Estimates, from a fitted model

# ML-estimated atomic volume [Å³]
KNa2BiF6 | 15.9
Hg6P5Cl7 | 25
CoHg2C4Br2O4 | 21
Mn2Al4SnO4 | 13.2
ordered Rb0.5Li0.5I | 38
H2Zn3(SeO3)4 | 13.2
Li4Sc2Si4O13 | 10.9
CdSiAsP (space group No. 24) | 22
RbBiSiO4 | 16.6
Mg0.94Be0.06Se | 21
CaFe4P12 | 13.9
TlTaH2F10 | 13.3
RbCeH2Se2O9 | 14.8
BaMg2As2 | 27
Cu1.95Ag0.05HgSnS4 | 21
KEr2Ag3Se5 | 25